- Cl2 Ga2 I6 Sr1 in P-3, No. 147: ML-r²SCAN+U+rVV10 mn* parallel to the (001) plane 0.5 m0
- Ba4 Br1 Cl1 N2 in R-3m, No. 166: ML-r²SCAN+rVV10 mn* parallel to the (001) plane 0.5 m0
- Be2 Fe2 Ge1 O7 in P-421m, No. 113: ML-r2SCAN mn* parallel to the (001) plane 21 m0
- Ag1 Na2 O4 P1 in I-42m, No. 121: ML-r2SCAN mn* parallel to the (001) plane 0.5 m0
- Ba1 F1 La1 Se2 in P4/nmm, No. 129: ML-r²SCAN+rVV10 mn* parallel to the (001) plane 0.29 m0
- Y2GeWO8 in I-4: ML-r2SCAN mn* parallel to the (001) plane 2.0 m0
- Cl8 Li1 Rb1 Tl2 in I-4, No. 82: ML-r²SCAN+rVV10 mn* parallel to the (001) plane 0.7 m0
- Ba2BrClF2 in P4mm: ML-r²SCAN+rVV10 mn* parallel to the (001) plane 0.5 m0